Machine-learning estimates for materials that may not exist.

Q: What does ML-r2SCAN give for FeSiBC glass (atomic ratio Fe:Si:B:C = 45:5:27:23) (remark: a learned potential made the glass)?
A: The mass density ρ$_m$ is 6.27 g/cm^3.

Q: What does ML-r²SCAN+rVV10 give for GeTeSe glass (atomic ratio Ge:Te:Se = 37:44:19) (remark: a learned potential made the glass)?
A: The mass density ρ$_m$ is 5.11 g/cm^3.

Q: What does ML-r2SCAN give for glassy WYSiB (atomic ratio W:Y:Si:B = 60:22:9:9) (remark: a learned potential made the glass)?
A: The mass density ρ$_m$ is 12.15 g/cm^3.

Task: estimate the ML-r²SCAN+rVV10 result for Si–B–Y–Zr–O glass (15.2 at.% Si, 10.9 at.% B, 6.9 at.% Y, 3.3 at.% Zr and 63.7 at.% O) (remark: a learned potential made the glass).
Answer: mass density ρ$_m$ 3.14 g/cm^3